These calculated values have been blurred a little, so none is exact

| crystal | symmetry | case | theory | remark | result |
|---|---|---|---|---|---|
| zinc-blende GaAs | - | nearest-neighbor pair of a vacant Ga site and Be replacing a Ga atom | approximate HSE06 | Be_Ga–v_Ga can rearrange into a lower defect | ε(-1/-2) measured down from the conduction band edge 0.44 eV |
| CaF2 | Fm-3m | vacancy of Ca next to a vacancy of F | approximate HSE06 | - | binding energy (positive if they attract) (v_Ca(-2) + v_F(0) → v_Ca–v_F(-2)) -0.2 eV |
| β-Si3N4 | - | O substituting for N paired with O at a N site | approximate HSE06 | - | binding energy for O_N(+1) + O_N(+1) → O_N–O_N(+2) -0.43 eV |
| 2H-WSe2 | - | O on the Se sublattice directly beside a single Se vacancy | approximate HSE06 | - | binding energy of the neutral pair 0.3 eV |
| 4H-SiC | P63mc | complex of substitutional As on the Si sublattice and a F_C substitution | approximate HSE06 | - | transition level above valence band (+2/+1) 1.86 eV |
| beta-Ga2O3 | C2/m | Fe on the Ga site | approximate HSE06 | - | 0/-1 charge-state transition energy above the VBM 4.31 eV |
| wurtzite BeO | - | F_O-V_Be complex | approximate HSE06 | - | binding energy (positive if they attract) (F_O(+1) + v_Be(0) → F_O–v_Be(+1)) 1.19 eV |
| diamond | - | single Sn atom replacing C and the Sn-on-C substitution on neighbouring sites | approximate HSE06 | Sn_C–Sn_C(+1) may not be converged; Sn_C–Sn_C(0) may not be converged | +1/0 level relative to the VBM 1.99 eV |